Machine-learning estimates, not calculations

film of Sc2C(0001) [P-3m1] on Sn(100) [I41/amd]
functional: ML-estimated r²SCAN+rVV10
work of separation W_sep: 2.89 J/m^2

film of MoO2(010) [P21/c] on VN(100) [Fm-3m]
functional: ML-estimated r²SCAN+rVV10
work of separation W_sep: 1.34 J/m^2

film of VIr3(100) [Pm-3m] on Y2MoO6(100) [C2/c]
functional: ML-estimated r²SCAN+rVV10
remark: this method failed a lab check: work of separation
work of separation W_sep: 2.77 J/m^2

LaScO3(010) (orthorhombic perovskite type) with a Sc(0001) overlayer
functional: ML-estimated r²SCAN+rVV10
remark: this method failed a lab check: a work of adhesion's change between two substrates
work of separation W_sep: 2.14 J/m^2